In place of calculations or measurements, all entries below give a machine-learned model's estimate of what the named method would yield. Some random noise has been added.

The entry for one boron atom in an interstitial position at the interface of BaGe on Si(100) (remark: an idealized interface) records the ML-r²SCAN minimum segregation energy (interface minus semiconductor interior, at the most favourable site) as -1.80 eV.
For the relaxed work of separation for TiAl(101) in contact with Al-terminated V2AlC(0001) across an interface containing 6.0 atoms of fluorine per square nanometre (remark: not checked against measurements), the ML-r²SCAN value is about 0.78 J/m^2.
For the pairing energy (energy released on pairing) for neutral defects of Nb(Be)–V(Be) in wurtzite BeO, ML-HSE yields 8.71 eV.
In this work, the segregation energy (minimum dopant energy over interface sites minus its energy within the semiconductor) for substitutional antimony on the Si site sitting between the a-Sc0.8Y0.2O1.5 film and the Si(100) surface (remark: an idealized interface; a learned potential made the glass) at the ML-r²SCAN level is about -0.15 eV.
The film-substrate work of separation (including relaxation, with the impurity remaining on the surface where it is more stable) that ML-r²SCAN assigns to Pb(001) in contact with TaSi2(10-11) across an interface containing 6.3 atoms/nm² of sulfur (remark: not checked against measurements) is 0.2 J/m^2.
Evaluating the binding energy of the complex (neutral pair from neutral constituents, energy cost of separating the pair) for the V<sub>Ge</sub>-Li<sub>Si</sub> complex in zinc-blende Si<sub>0.5</sub>Ge<sub>0.5</sub> (ordered alloy) with ML-HSE gives 1.79 eV.
Note that the ML-r²SCAN interfacial segregation energy for zinc occupying one Si site at the Cr3Ga (relaxed from COD 1524415)/Si(110) interface (remark: an idealized interface) is -1.4 eV.
ML-HSE | P on O's site next to Sb on O's site in anatase TiO2 (I41/amd) | binding energy Eb for neutral pair from neutral constituents (> 0 is attractive) | 1.5 eV
The value we adopt for the ML-HSE neutral-interstitial binding energy of zirconium at an interstitial site attached to a vacant site bordered by four C in substitutional positions in diamond cubic Si (Fd-3m) is 5.24 eV.
According to ML-r²SCAN, the segregation energy (negative when the best interface site is more stable than a site inside the semiconductor) for aluminum at a site normally held by Si at the plane of contact between HfGe and SiGe(100) (remark: an idealized interface) equals -0.1 eV.
